melt-quenched amorphous Si$_{0.91}$Al$_{0.09}$O$_{0.52}$N$_{0.96}$ by ML-r2SCAN+rVV10 (remark: a learned potential made the glass) => tensile modulus 198 GPa
melt-quenched amorphous P$_{0.38}$Bi$_{0.36}$Ta$_{0.26}$O$_{1.21}$N$_{0.62}$ by ML-r2SCAN+rVV10 (remark: a learned potential made the glass) => tensile modulus 78 GPa
melt-quenched amorphous Hf$_{0.33}$Al$_{0.29}$Zr$_{0.22}$Si$_{0.16}$O$_{0.76}$N$_{0.73}$ by ML-r2SCAN+rVV10 (remark: a learned potential made the glass) => tensile modulus 160 GPa
melt-quenched amorphous SiO$_2$-B$_2$O$_3$-GeO$_2$ (25 mol% B$_2$O$_3$ and 11.2 mol% GeO$_2$, balance SiO$_2$) by ML-r2SCAN+rVV10 (remark: a learned potential made the glass) => tensile modulus 43.0 GPa
amorphous Ni56Si40H4 at 2.314 g/cm³ by ML-r2SCAN+rVV10 (remark: a learned potential made the glass) => tensile modulus 155 GPa
amorphous Fe76B11Zr13 by ML-r²SCAN (remark: a learned potential made the glass; the modulus is about 15% above a fully relaxed glass's) => tensile modulus 134 GPa
amorphous Hf68P32 oxide by ML-r2SCAN+rVV10 (remark: a learned potential made the glass) => tensile modulus 100 GPa
melt-quenched amorphous Y$_2$O$_3$/La$_2$O$_3$-doped SiO$_2$ (4.3 mol% Y$_2$O$_3$ and 2.7 mol% La$_2$O$_3$) by ML-r2SCAN+rVV10 (remark: a learned potential made the glass) => tensile modulus 67 GPa
Si$_{0.66}$Al$_{0.22}$B$_{0.12}$O$_{1.264}$N$_{0.377}$ glass by ML-r2SCAN+rVV10 (remark: a learned potential made the glass) => tensile modulus 104 GPa
amorphous Sb44As18Se38 by ML-r2SCAN+rVV10 (remark: a learned potential made the glass) => tensile modulus 23.8 GPa
melt-quenched amorphous Ta$_{46}$S$_{29}$Sn$_{25}$ by ML-r2SCAN+rVV10 (remark: a learned potential made the glass) => tensile modulus 83 GPa
a-Ag$_{62}$As$_{27}$P$_{11}$ by ML-r2SCAN+rVV10 (remark: a learned potential made the glass) => tensile modulus 47.7 GPa